# Neural-network predictions (not simulated directly)

ML-r2SCAN+rVV10 with HSE06 band edges run on boron disulfide (BS₂) (space group No. 14), N on the S site (remark: further charges may be stable) finished: acceptor ionization energy (-1/0) = 1.17 eV
ML-HSE06 run on calcium magnesium silicide (CaMgSi) (space group No. 62), Co on the Mg site (remark: further charges may be stable) finished: acceptor ionization energy (-1/0) = 0.11 eV
ML-r2SCAN+rVV10 with HSE06 band edges run on NaAgMnTe2 (space group P3m1), Mn vacancy (remark: further charges may be stable) finished: acceptor ionization energy (-1/0) = 0.20 eV
ML-HSE06 run on RbVO₈P₂ (space group No. 14), Si on the vanadium site (remark: further charges may be stable) finished: acceptor ionization energy (-1/0) = 2.30 eV
ML-r2SCAN with HSE06 band edges run on Al₂GaP₃ (space group No. 9), As on the P site (remark: further charges may be stable) finished: acceptor ionization energy (-1/0) = 2.47 eV
ML-DD-RSH-CAM run on SrZn₂As₂O₈ (space group No. 14), Cl on the O site (remark: further charges may be stable) finished: acceptor ionization energy (-1/0) = 5.54 eV
ML-r2SCAN with HSE06 band edges run on K2Sc2ZrSe6 (space group C2/m), N on Se's site (remark: further charges may be stable) finished: acceptor ionization energy (-1/0) = 0.09 eV
ML-r2SCAN+rVV10 with HSE06 band edges run on ordered InSb₀.₂₅P₀.₇₅ (space group No. 215), C on the P site (remark: further charges may be stable) finished: acceptor ionization energy (-1/0) = 0.03 eV
ML-r2SCAN with HSE06 band edges run on SrK₄Si₃O₉ (space group No. 40), N on the O site (remark: further charges may be stable) finished: acceptor ionization energy (-1/0) = 2.71 eV
ML-DD-RSH-CAM run on K2ZnSiS4 (space group Pmn21), K on Zn's site (remark: further charges may be stable) finished: acceptor ionization energy (-1/0) = 1.40 eV
ML-r2SCAN with HSE06 band edges run on sodium thioantimonite (Na₃SbS₃) (space group No. 217), Cl on the S site (remark: further charges may be stable) finished: acceptor ionization energy (-1/0) = 2.20 eV
ML-HSE06 run on ordered CdGe₀.₅Si₀.₅As₂ (space group No. 82), Mg on the Cd site (remark: further charges may be stable) finished: acceptor ionization energy (-1/0) = 1.54 eV